Estimates, from a fitted model

compound | ML-estimated modulus of rigidity [GPa]
gadolinium diboride, 127
rubidium monophosphide, 9.1
Mn$_2$FeB$_2$, 127
Al$_{0.995}$Mn$_{0.005}$HO$_2$ [Pnma], 118
Ba$_3$Y$_2$TeO$_5$, 35.2
V$_2$CS, 109
KCaF3, 28.1
Al$_{0.94}$Be$_{0.06}$ [Im$\bar{3}$m], 33.2
Cs$_4$MnO$_5$, 8.8
Cs$_2$SmBr$_5$, 6.8
SrFe$_2$Gd$_2$O$_7$, 73
GdNi$_3$C$_{0.4}$B$_{0.6}$, 68
NiZnF4, 41.2
Zn$_2$SiH$_2$Se$_5$, 16.5
Zr$_2$Pr$_2$Te$_7$ [Fd$\bar{3}$m], 25.0
Cr$_3$Ni, 100
PrBAs$_6$P$_2$O$_{17}$, 21.5
Ce$_{0.2}$Co$_{0.8}$B$_2$C$_2$, 138
Nb$_{0.9751}$V$_{0.0098}$Se$_2$, 26.0
Ta$_2$CdC, 95
Na$_4$MgAs$_2$, 14.3
Mn$_2$B$_2$Pd, 91
ErIn2Ni10, 64
Mn1.9Fe0.1AlB2, 104